# Properties predicted by machine learning for possibly hypothetical materials (not first-principles results)

Within ML-r²SCAN, NiNbZrLa4N7 [P-43n] is found to have a vF,rms of 2.38 ×10⁵ m/s.